Properties predicted by machine learning for known or invented materials (not simulated directly).

With ML-DFT (r2SCAN), we obtain for Ca3Ti2CoCu4Pd [P21/m, No. 11] a lightness (L*) of 78.2.